All values below are estimates from a machine-learned model of what the named method would give, not calculations or measurements. Some random noise has been added.

The estimated r2SCAN number for the dopant segregation energy (best interface site relative to the semiconductor interior, negative if the interface is preferred) of the IrSn2/Si(110) heterointerface hosting substitutional Bi (remark: an idealized interface) is about -1.3 eV.
For the MgIn/Si(001) heterointerface hosting an extra Mn atom between lattice sites (remark: an idealized interface), we find the estimated r2SCAN minimum segregation energy (interface minus semiconductor interior, at the most favourable site) to be about -1.8 eV.
Evaluating the segregation energy (negative when the best interface site is more stable than a site inside the semiconductor) for a single Pd interstitial at the interface between Er and Si(110) (remark: an idealized interface) with estimated r2SCAN gives about -2.5 eV.
Result for a complex of substitutional As on the Si site and an extra Mn atom between lattice sites at nearest-neighbour separation in Si (Fd-3m), estimated HSE06 level, neutral-state binding energy: about 0.3 eV.
The estimated r2SCAN number for the segregation energy (dopant energy at the best interface site minus that inside the semiconductor) of N on a host lattice site at the plane of contact between Mo3Ge and Ge(110) (remark: an idealized interface) is -2.3 eV.
When Al occupying one Ge site located at the Ge(001)/Zr3Au boundary (remark: an idealized interface) is treated with estimated r2SCAN, the interface segregation energy (lowest-energy interface site minus semiconductor bulk site) is about -0.61 eV.
Based on estimated HSE06, the neutral-pair binding energy for substitutional Ni on the Ge site and a single W atom replacing Si in adjacent positions in the SiGe (F-43m) lattice is estimated at 0.7 eV.
The estimated r2SCAN functional places the interfacial segregation energy for the Li interstitial where Sn (white tin) meets Si(111) (remark: an idealized interface) at -1.22 eV.
The film-substrate work of separation (including relaxation, with the impurity remaining on the surface where it is more stable) obtained with estimated r2SCAN+rVV10 for the Co(0001)-on-molybdenum disilicide-type WSi2(001) interface carrying an amount of H equivalent to 2/3 ML (remark: this method has passed no lab check, and failed one on pairs that react) is 2.1 J/m2.
Estimated HSE06 | the Mo_i defect directly beside one Fe atom in an interstitial position in Ge | neutral-state binding energy | 1.8 eV
For a system consisting of SiGe, ordered as zinc blende (the real alloy is random) with one Cr atom in an interstitial position sitting right next to substitutional C on the Ge site (remark: all defects neutral), the estimated HSE06 pair binding energy is 0.1 eV.
Entry for the N-on-Si substitution at the interface between Ti3Sb and SiGe(001) (remark: an idealized interface): estimated r2SCAN solute segregation energy (energy with the dopant at its preferred interface site less that with it in the semiconductor) = -3.9 eV.
The binding energy (cost of moving the two defects far apart, all species neutral) obtained with estimated HSE06 for substitutional W on the Ge site adjacent to the Fe_Ge substitutional defect in SiGe, ordered as zinc blende (the real alloy is random) is about 0.53 eV.
In the estimated r2SCAN description of a single Sn atom replacing Si at the plane of contact between NbB and Si(001) (remark: an idealized interface), the solute segregation energy (energy with the dopant at its preferred interface site less that with it in the semiconductor) is -0.6 eV.
In this work, the neutral-pair binding energy (positive when the pair is more stable than its separate neutral parts) for an extra Ta atom between lattice sites directly beside La occupying one Mo site in bulk 2H-MoS2 at the estimated HSE06 level is 1.9 eV.
Going by estimated r2SCAN, the segregation energy (final minus initial energy as the dopant leaves the semiconductor interior for the best interface site) for a single Sc interstitial at the junction of TaC and SiGe(001) (remark: an idealized interface) should be -2.6 eV.
